Estimated by a model fitted to DFT

Crystal	Space group	System	Functional	Remark	Result
monoclinic HfO2	P21/c	single O atom replacing Hf as a nearest neighbour of an interstitial Li atom	estimated HSE06	-	charge-conserving binding energy for O_Hf(-4) + Li_i(+1) → O_Hf–Li_i(-3) 2.62 eV
sapphire (Al2O3)	-	Nb on the Al sublattice with the Si_Al substitutional defect as its nearest neighbour	surrogate HSE06	-	binding energy (positive if they attract) (Nb_Al(+2) + Si_Al(+1) → Nb_Al–Si_Al(+3)) -0.72 eV
beta-Si3N4	-	Lu on Si's site next to Y on Si's site	ML-HSE06	shallow levels aren't counted	+1/0 thermodynamic level (from VBM) 0.33 eV
α-quartz SiO2	P3221	I_O-O_i pair	surrogate HSE06	-	binding energy (positive if they attract) (I_O(+1) + O_i(+1) → I_O–O_i(+2)) 1.64 eV